Surrogate-model predictions

Crystal; Method; Remark; Work of separation [J/m²]
Fm-3m Rh(111) on Pm-3m SrTiO3(100); surrogate r²SCAN+rVV10; this method failed a lab check: work of separation; 1.72